A fitted model's guesses for known or invented materials (not simulated directly).

Formula  Symmetry  System  Theory  Remark  Transition level above valence band (0/-1) [eV]
Al4SiAs2Te  I-4  Te vacancy  ML-r2SCAN with HSE06 band edges  further charges may be stable  1.30
calcium ruthenium trioxide (CaRuO3)  #148  N(O)  ML-r2SCAN with HSE06 band edges  further charges may be stable  1.42
GaAlN2  #26  La(Al)  ML-r2SCAN with HSE06 band edges  further charges may be stable  4.73
tricalcium tungstate (Ca3WO6)  #148  V(W)  ML-r2SCAN with HSE06 band edges  further charges may be stable  2.24
Hf2RhIrAs2  #6  O(As)  ML-r2SCAN with HSE06 band edges  further charges may be stable  0.13
PdSeO3  C2/m  N on O's site  ML-r2SCAN+rVV10 with HSE06 band edges  further charges may be stable  1.76
tantalum oxytrifluoride (TaOF3)  #63  Ti(Ta)  ML-r2SCAN+rVV10 with HSE06 band edges  further charges may be stable  1.46
Cu2Al2Se3S  #5  N(Se)  ML-DD-RSH-CAM  further charges may be stable  1.13
hafnium carbonate (Hf(CO3)2)  #147  N(O)  ML-DFT-HSE06  further charges may be stable  2.63
La7Sb3O18  P1  interstitial H  ML-DD-RSH-CAM  further charges may be stable  4.64
zinc sulfide (ZnS)  #186  Zn(S)  ML-DFT-HSE06  further charges may be stable  2.91
Ag2BeGeS4  #82  Li(Be)  ML-r2SCAN with HSE06 band edges  further charges may be stable  0.21
chalcopyrite GaAlP2  -  B(Ga)  ML-DFT-HSE06  further charges may be stable  2.31
La2O3  Cmc21  La vacancy  ML-r2SCAN with HSE06 band edges  further charges may be stable  1.20
SiC  P3m1  Al on Si's site  ML-DFT-HSE06  further charges may be stable  0.31
YScO3  P63cm  Co on Sc's site  ML-DFT-HSE06  further charges may be stable  1.83
high-temperature La2WO6  -  Mg(La)  ML-r2SCAN with HSE06 band edges  further charges may be stable  1.16
gallium(III) sulfide (Ga2S3)  #9  Ni(Ga)  ML-r2SCAN+rVV10 with HSE06 band edges  further charges may be stable  0.95
InGa2As3  #9  Sn(Ga)  ML-r2SCAN+rVV10 with HSE06 band edges  further charges may be stable  1.35
YSeF  P21/m  Zr on Y's site  ML-DFT-HSE06  further charges may be stable  2.80
BaAl2O(BO3)2  #155  K(Ba)  ML-DFT-HSE06  further charges may be stable  0.58
Mg4Si2O7F2  P21/c  O on F's site  ML-DFT-HSE06  further charges may be stable  2.04
GaAl7O12  #148  Mn(Ga)  ML-DFT-HSE06  further charges may be stable  3.77
Co2Fe4TeSe5  #25  V(Te)  ML-r2SCAN with HSE06 band edges  further charges may be stable  1.07
Ge2TeS  #62  Co(Ge)  ML-DD-RSH-CAM  further charges may be stable  0.57
Ag2CdGeSe4  #121  Sb(Ge)  ML-r2SCAN+rVV10 with HSE06 band edges  further charges may be stable  0.92
ScAsS3  Pnma  Cr on Sc's site  ML-r2SCAN+rVV10 with HSE06 band edges  further charges may be stable  1.49
Ag2CdSiSe2Te2  #38  V(Te)  ML-DD-RSH-CAM  further charges may be stable  1.04
Y3O4F  #166  V(F)  ML-DFT-HSE06  further charges may be stable  5.17
orthorhombic arsenic pentoxide  -  Si(As)  ML-r2SCAN with HSE06 band edges  further charges may be stable  1.38
Ag3Sn2Si3P6  #217  V(Sn)  ML-DFT-HSE06  further charges may be stable  0.02
SnPu3O8  #206  Sb(Pu)  ML-r2SCAN with HSE06 band edges  further charges may be stable  2.55